{"formula": "In0.8125Ga0.1875As/In0.8125Al0.1875As on InP(001)", "xc": "ML-HSE06 + spin-orbit coupling", "remark": "this method failed a lab check", "VBO (In0.8125Ga0.1875As relative to In0.8125Al0.1875As) [eV]": 0.10}
{"formula": "Mo2C on a GaP(001) substrate", "xc": "ML-r2SCAN with HSE06 band edges", "remark": "this method failed a lab check", "Schottky barrier to the conduction band [eV]": 1.13}
{"formula": "interface of In0.875Ga0.125As with In0.75Ga0.25As, (110) orientation, at the in-plane lattice constant of Ge", "xc": "ML-HSE06 + spin-orbit coupling", "remark": "this method failed a lab check", "CBO (In0.75Ga0.25As relative to In0.875Ga0.125As) [eV]": 0.05}
{"formula": "MoTi7Zn8N16", "sg": "P1", "xc": "ML-r2SCAN", "high-frequency dielectric constant": 8.4}
{"formula": "Ge2TeSe", "sg": "Pm", "case": "Sb dopant on a Te site", "xc": "ML-HSE06", "remark": "further charges may be stable", "E(0/-) - E_VBM [eV]": 0.00}
{"formula": "Hf3O4", "sg": "P-1", "xc": "ML-r2SCAN", "B0 [GPa]": 199}
{"formula": "single-layer MoS2 on a Ru(0001) electrode", "xc": "ML-r2SCAN+rVV10", "work per unit area to rigidly separate the interface [J m-2]": 1.71}
{"formula": "(01-11) MgH2Te2 surface", "sg": "P-3m1", "case": "from the bulk band edges", "xc": "ML-HSE06", "ionisation energy [eV]": 5.54}